Estimates for ideal, clean interfaces

Calculations on rhombohedral Ba3Nb2O8 (0001) covered by bcc V (110) with ML-estimated r²SCAN+rVV10 (remark: this method failed a lab check: work of separation) yield a separation work of 0.35 J m⁻². Calculations on cubic NbC (100) covered by pyrite-type CuS2 (110) with ML-estimated r²SCAN+rVV10 yield a separation work of 1.14 J m⁻². Calculations on Pm-3n Mo3Si(100) on R-3c AlF3(10-14) with ML-estimated r²SCAN+rVV10 (remark: this method failed a lab check: work of separation) yield a separation work of 0.69 J m⁻². Calculations on cubic CoSi2 (110) covered by β′-TaRu (110) with ML-estimated r²SCAN+rVV10 yield a separation work of 4.4 J m⁻². With ML-estimated r²SCAN+rVV10, we obtain for δ-ZnCl2 (100) covered by cubic TiN (100) (remark: this method failed a lab check: work of separation) a separation work of 0.84 J m⁻². Calculations on cubic Cu3NbS4 (110) covered by rutile RuO2 (100) with ML-estimated r²SCAN+rVV10 (remark: this method failed a lab check: work of separation) yield a separation work of 1.33 J m⁻². Calculations on orthorhombic Ag3Sn (100) covered by hexagonal Be (0001) with ML-estimated r²SCAN+rVV10 yield a separation work of 1.92 J m⁻². With ML-estimated r²SCAN+rVV10, we obtain for cubic CdS (100) covered by NaTl-type LiGa (100) (remark: this method failed a lab check: work of separation) a separation work of 1.48 J m⁻².